Surrogate-model predictions

Within ML-r2SCAN+rVV10, P3121 BaZnO2(01-12) grown on P4/nmm AcOCl(001) is found to have a work of separation W_sep of 0.94 J/m^2.
Pnma Ni3B(001) grown on P63/mmc Mg(10-10) was studied in ML-r2SCAN+rVV10, where its work of separation W_sep equals 3.68 J/m^2.
Within ML-r2SCAN+rVV10, an Al(001) coating on WB(110) (α-MoB type) (remark: this method has passed no lab check, and failed one on pairs that react) is found to have a work of separation W_sep of 2.87 J/m^2.
Fm-3m Al(100) grown on Pm-3m TbZn(100) was studied in ML-r2SCAN+rVV10, where its work of separation W_sep equals 2.51 J/m^2.
Fm-3m LaP(100) grown on Pm-3m RbMnF3(100) was studied in ML-r2SCAN+rVV10, where its work of separation W_sep equals 1.46 J/m^2.
Within ML-r2SCAN+rVV10, a Cu(001) coating on SrVO3(110) (cubic perovskite type) (remark: this method has passed no lab check, and failed one on pairs that react) is found to have a work of separation W_sep of 1.15 J/m^2.
C2/c Cu6Sn5(110) on Fm-3m Xe(100) was studied in ML-r2SCAN+rVV10 (remark: this method failed a lab check: work of separation), where its work of separation W_sep equals 0.18 J/m^2.
Cmcm ScSi(001) grown on P63/mmc Zr(10-11) was studied in ML-r2SCAN+rVV10, where its work of separation W_sep equals 2.83 J/m^2.
Within ML-r2SCAN+rVV10, Cmcm CaPtO3(010) grown on I41/amd GdVO4(100) is found to have a work of separation W_sep of 1.21 J/m^2.
Within ML-r2SCAN+rVV10, R-3m RbTmO2(10-11) on Immm Sr2PdO3(001) is found to have a work of separation W_sep of 0.47 J/m^2.
Within ML-r2SCAN+rVV10, P4/nmm InBi(001) grown on P4/nmm TmOI(001) (remark: this method failed a lab check: work of separation) is found to have a work of separation W_sep of 0.21 J/m^2.
Within ML-r2SCAN+rVV10, P6/mmm ZrB2(11-20) on Fm-3m Cu(111) is found to have a work of separation W_sep of 3.6 J/m^2.
P21/m PbTi3O7(100) grown on I41/amd TiO2(101) was studied in ML-r2SCAN+rVV10, where its work of separation W_sep equals 0.95 J/m^2.
Im-3m Fe(110) grown on Pm-3m YbPd(111) was studied in ML-r2SCAN+rVV10, where its work of separation W_sep equals 2.9 J/m^2.
Within ML-r2SCAN+rVV10, I-42m Ag2BaGeS4(110) grown on R-3 Y6WO12(10-11) is found to have a work of separation W_sep of 1.55 J/m^2.
Within ML-r2SCAN+rVV10, P63/mmc Ho(10-11) grown on P63/mmc VP(10-10) is found to have a work of separation W_sep of 3.32 J/m^2.
Fm-3m ScS(100) grown on Ibam Ti6Ge5(010) was studied in ML-r2SCAN+rVV10, where its work of separation W_sep equals 1.52 J/m^2.
Within ML-r2SCAN+rVV10, Ima2 Ba2In2O5(100) grown on P63/mmc SrIn2P2(10-10) is found to have a work of separation W_sep of 1 J/m^2.
I4/mmm WSi2(001) on C2/c Pd5B2(201) was studied in ML-r2SCAN+rVV10, where its work of separation W_sep equals 3.65 J/m^2.
C2/m Al2O3(100) grown on I-4 Cu2ZnSnSe4(100) was studied in ML-r2SCAN+rVV10, where its work of separation W_sep equals 0.2 J/m^2.
Within ML-r2SCAN+rVV10, P-6m2 WN(0001) grown on R3m InSe(0001) (remark: this method failed a lab check: work of separation) is found to have a work of separation W_sep of 1.39 J/m^2.
P63/mmc Cr2AlC(0001) on Fm-3m Th(100) was studied in ML-r2SCAN+rVV10, where its work of separation W_sep equals 3.39 J/m^2.
Within ML-r2SCAN+rVV10, Nb(110) on NiSi2(110) (fluorite structure) (remark: this method has passed no lab check, and failed one on pairs that react) is found to have a work of separation W_sep of 3.87 J/m^2.
Fm-3m Co2FeAl(100) on R-3 La4Ti3O12(0001) was studied in ML-r2SCAN+rVV10 (remark: this method failed a lab check: work of separation), where its work of separation W_sep equals 1.41 J/m^2.